Please note that all values here are machine-learned estimates of the indicated method's results, not actual calculations or measurements. Some random noise has been added.

At the surrogate DFT-r2SCAN level, the bulk-to-interface segregation energy for substitutional As on the Ge site at the interface between Sc and Ge(100) (remark: an idealized interface) is -1.4 eV.
Q: What is the surrogate DFT-r2SCAN bulk-to-interface transfer energy (dopant energy at the best interface site minus that in the semiconductor) for C at a site normally held by Si at the interface of amorphous Mg0.8Al0.2O1.1 on Si(100) (remark: an idealized interface; a learned potential made the glass)? A: about -1.4 eV.
Going by surrogate DFT-r2SCAN, the interface segregation energy for an interstitial Zn atom at the junction of Zn and SiGe(110) (remark: an idealized interface) should be -1.9 eV.
The table lists the surrogate DFT-r2SCAN best-site segregation energy (interface minus semiconductor interior) for interstitial H at the boundary between Si(110) and a film of Na (remark: an idealized interface) as -1.91 eV.
The minimum segregation energy (interface minus semiconductor interior, at the most favourable site) for substitutional Be at the buried interface of amorphous Y0.8Sr0.2O1.4-covered Si(100) (remark: an idealized interface; a learned potential made the glass), according to surrogate DFT-r2SCAN, is about -0.9 eV.
Note on an extra Co atom between lattice sites at the plane of contact between Nb5Si3 and Ge(111) (remark: an idealized interface): dopant segregation energy with surrogate DFT-r2SCAN is -2.31 eV.
At the surrogate DFT-r2SCAN level, the interfacial segregation energy (energy at the preferred interface site, taking the semiconductor interior as zero) for the W_i defect placed at the amorphous SiO2-on-Ge(100) interface (remark: an idealized interface; a learned potential made the glass) is -0.3 eV.
Surrogate DFT-r2SCAN predicts the solute segregation energy (energy with the dopant at its preferred interface site less that with it in the semiconductor) for Se substituting for Si at the interface of Si(100) with an overlayer of amorphous Zr0.7La0.3O1.85 (remark: an idealized interface; a learned potential made the glass) to be -0.9 eV.
For the As-on-Si substitution at the NiGe/Si(110) interface (remark: an idealized interface), the segregation energy per dopant atom expected from surrogate DFT-r2SCAN is -0.54 eV.
The segregation energy (negative when the best interface site is more stable than a site inside the semiconductor) obtained with surrogate DFT-r2SCAN for an interface between amorphous Al2O3 and Si3Ge(001) containing an interstitial B atom (remark: an idealized interface; a learned potential made the glass) is about -1.9 eV.
Evaluating the interfacial segregation energy (energy at the preferred interface site, taking the semiconductor interior as zero) for an interface between Hf5Si3 (Mn5Si3 type) and SiGe(110) containing the Ag interstitial (remark: an idealized interface) with surrogate DFT-r2SCAN gives -1.7 eV.
Estimated segregation energy per atom (most stable interface position minus a position inside the semiconductor) for the Zr5Te4 (relaxed from COD 8101423)/Si(110) heterointerface hosting the B-on-Si substitution (remark: an idealized interface) (surrogate DFT-r2SCAN): -1.7 eV.
For the Fe interstitial at the interface that Si(111) forms with BeAu (remark: an idealized interface), surrogate DFT-r2SCAN gives the solute segregation energy (energy with the dopant at its preferred interface site less that with it in the semiconductor) as -1.8 eV.
Surrogate DFT-r2SCAN puts the solute segregation energy (energy with the dopant at its preferred interface site less that with it in the semiconductor) for the O_i defect at the interface that Si(111) forms with Pd2Ge (remark: an idealized interface) at 0.16 eV.
